- YAlO3(100)–Pt(001) interface: ML-r2SCAN+rVV10 with HSE06 band edges electron barrier height 4.0 eV
- α-cristobalite-type SiO2(001)–Cu(111) interface: ML-r2SCAN+rVV10 with HSE06 band edges electron barrier height 3.4 eV
- Mg(0001) on SiO2(111) (α-cristobalite structure): ML-r2SCAN+rVV10 with HSE06 band edges electron barrier height 3.5 eV
- YF3(111)–Fe(110) interface: ML-r2SCAN+rVV10 with HSE06 band edges electron barrier height 3.8 eV